Estimates, from a fitted model

ML-estimated energy gap [eV]:
zinc mercury selenide Zn₀.₄₈Hg₀.₅₂Se (F4̄3m, #216) is 0.74
CaZnGe₃O₈ is 4.74
BaSi₂IO₇ is 4.35
BaY2Pb0.2Co0.8O5 is 2.22
In2Se2.6S0.4 is 1.64
Na0.3Ag0.7AlSe2 is 2.53
YbZnAs₀.₉₉P₀.₀₁O is 1.26
CaNdIn₄AgTe₉ is 0.74
lanthanum niobium tantalum oxide LaNb₆.₅₈Ta₀.₄₂O₁₉ is 3.52
TlP₃PbS₆ is 2.09
H₆WN₄ (P4₂/nmc, #137) is 3.71
BiRhSeO₆ is 2.25
Rb2Ge0.6Sn0.4S3 is 2.79
Sr₄S(TlSe₃)₄ is 1.44
Bi1.52Sb0.48Te3 is 0.15
Y₀.₃₇Sb₁.₆₃Te₃ (R3̄m, #166) is 0.37
lead cobalt tin oxide PbCoSn₂O₆ (Imma, #74) is 2.28
neodymium scandium chromium oxide NdSc₀.₉₉Cr₀.₀₁O₃ is 5.13
Ba₃HgInAgSe₆ is 1.82
rubidium thallium selenide RbTlSe₂ (P1, #1) is 1.59
zinc cadmium selenide Zn₃.₇₂Cd₀.₂₈Se₄ is 2.56
Rb₃.₉₆Cs₀.₀₄HgSe₄HO₀.₅ (P2₁/c, #14) is 1.75
SbAsSe₃ is 1.31
indium lead sulfide In₄PbS₇ is 1.80